Task: estimate the ML-r2SCAN result for VCoCuIn in Pmm2.
Answer: Fermi velocity vF (rms) 2.2 ×10⁵ m/s

Q: What does ML-r2SCAN give for TmMn2Mo3Ru9Au36 in Cmc2_1?
A: The Fermi velocity vF (rms) is 3.3 ×10⁵ m/s.

Task: estimate the ML-r2SCAN result for Cr2Pd8As in Immm.
Answer: Fermi velocity vF (rms) 2.5 ×10⁵ m/s

Task: estimate the ML-r²SCAN+rVV10 result for Si6Ge9P5C20 in P-31m.
Answer: Fermi velocity vF (rms) 5.6 ×10⁵ m/s